Estimated by a model fitted to DFT

cubic Ca(110)/cubic MgAg(110) by surrogate r2SCAN+rVV10 -> work of separation (WoS) 1.35 J m⁻²
orthorhombic PtSi(101)/rhombohedral NaYS2(0001) by surrogate r2SCAN+rVV10 (remark: this method failed a lab check: work of separation) -> work of separation (WoS) 0.68 J m⁻²
Pnma Ir2Si(010) on Fm-3m Na2S(110) by surrogate r2SCAN+rVV10 (remark: this method failed a lab check: work of separation) -> work of separation (WoS) 1.04 J m⁻²
Cmce Ga(111) on P42/mnm MgF2(100) by surrogate r2SCAN+rVV10 (remark: this method failed a lab check: work of separation) -> work of separation (WoS) 0.33 J m⁻²
Pm-3m FeCo(110) on Fd-3m LaPt2(110) by surrogate r2SCAN+rVV10 -> work of separation (WoS) 3.17 J m⁻²
rhombohedral Ga2O3(0001)/tetragonal TeO2(101) by surrogate r2SCAN+rVV10 -> work of separation (WoS) 1.16 J m⁻²
hexagonal Cd(0001)/rhombohedral Ba3As2O8(0001) by surrogate r2SCAN+rVV10 (remark: this method failed a lab check: work of separation) -> work of separation (WoS) 0.49 J m⁻²
tetragonal TiAl3(112)/cubic HfB12(110) by surrogate r2SCAN+rVV10 -> work of separation (WoS) 4.08 J m⁻²
trigonal CaCd2Sb2(0001)/tetragonal CuBSe2(101) by surrogate r2SCAN+rVV10 -> work of separation (WoS) 0.74 J m⁻²
tetragonal Nb5Se4(110)/hexagonal Zn(0001) by surrogate r2SCAN+rVV10 -> work of separation (WoS) 1.03 J m⁻²
Mg(0001) on LiNbO3(11−20) (lithium niobate structure) by surrogate r2SCAN+rVV10 (remark: this method failed a lab check: a work of adhesion's change between two substrates) -> interfacial cleavage energy 1.14 J m⁻²
P63/mmc PtSb(10-10) on Fm-3m Al(110) by surrogate r2SCAN+rVV10 -> work of separation (WoS) 1.86 J m⁻²
hexagonal ScB2(0001)/orthorhombic ZrTe5(010) by surrogate r2SCAN+rVV10 -> work of separation (WoS) 1.85 J m⁻²
trigonal PdTe2(0001)/cubic MgAu(111) by surrogate r2SCAN+rVV10 -> work of separation (WoS) 1.26 J m⁻²
cubic TiRe(110)/orthorhombic Cr3C(011) by surrogate r2SCAN+rVV10 -> work of separation (WoS) 5.79 J m⁻²
TiSi2(001) (Cmcm)/trigonal BaMg2Bi2(0001) by surrogate r2SCAN+rVV10 (remark: this method failed a lab check: work of separation) -> work of separation (WoS) 0.94 J m⁻²